{"formula": "amorphous Zn53Ge29Hf18 oxide", "xc": "ML-r²SCAN+rVV10", "remark": "a learned potential made the glass", "Young's modulus [GPa]": 95}
{"formula": "FePd3Al4(110)", "sg": "Im-3m, #229", "xc": "ML-RPBE", "adsorption energy of H by RPBE [eV]": -0.17}
{"formula": "Ba3Y2Cu2TiO10(11-1)", "sg": "C2/m, #12", "case": "from the bulk band edges", "xc": "ML-r2SCAN", "ionization potential [eV]": 4.00}
{"formula": "amorphous 49.7HfO2·24.2Al2O3·10.1Ta2O5·16.1TiO2", "xc": "ML-r²SCAN with HSE06's shift", "remark": "a learned potential made the glass; this method failed a lab check", "predicted Tauc gap [eV]": 4.41}
{"formula": "KY2PS2", "sg": "P-3m1, #164", "xc": "ML-r²SCAN+rVV10", "remark": "without LO-TO splitting", "highest zone-center phonon frequency [cm⁻¹]": 327}
{"formula": "LaIrIn", "sg": "Pnma, #62", "xc": "ML-r2SCAN", "bulk modulus [GPa]": 101}
{"formula": "Lu2O3", "sg": "R-3c, #167", "case": "H_i center, growth conditions most conducive to defect formation", "xc": "ML-r²SCAN with HSE06 band edges", "remark": "further charges may be stable", "formation energy with Fermi level in mid gap [eV]": 1.19}
{"formula": "C6H17NO2P2", "sg": "P-1", "xc": "ML-r2SCAN", "remark": "without LO-TO splitting", "highest zone-center phonon frequency [cm⁻¹]": 3248}
{"formula": "β-Al0.25In0.25Ga1.5O3/β-Al1.5In0.25Ga0.25O3 on β-AlIn0.5Ga0.5O3(−201)", "xc": "an ML model of a dielectric-dependent hybrid+SOC", "remark": "this method failed a lab check", "electron barrier from the first layer into the second [eV]": 0.83}
{"formula": "SrSnAs2(001)", "sg": "I-42d, #122", "case": "from the bulk band edges", "xc": "ML-r2SCAN", "ionization potential [eV]": 4.37}
{"formula": "CuRuSe4", "sg": "P21/c, #14", "xc": "ML-HSE06", "predicted band gap [eV]": 0.00}
{"formula": "Fm-3m Li2O(111) on Pm-3m KMgF3(100)", "xc": "ML-r²SCAN+rVV10 with HSE06 band edges", "valence offset (film less substrate) [eV]": 3.70}
{"formula": "Zn0.5Cd0.5S/In0.25Al0.75P on Ge0.96875Sn0.03125(110)", "xc": "ML-HSE06+SOC", "remark": "this method failed a lab check", "electron barrier from the first layer into the second [eV]": 0.43}
{"formula": "cubic SrF2(110) covered by cubic CaO(100)", "xc": "ML-r²SCAN+rVV10", "remark": "this method failed a lab check", "work of separation [J/m²]": 0.63}
{"formula": "Pt3V electrode on a-ZrO2, interfacial oxygen 4.5 nm⁻²", "xc": "ML-r2SCAN", "remark": "a learned potential made the glass; this method failed a lab check", "effective work function [eV]": 5.21}
{"formula": "Y3Cu4Au2", "sg": "C2/m", "xc": "ML-r2SCAN", "predicted band gap [eV]": 0.00}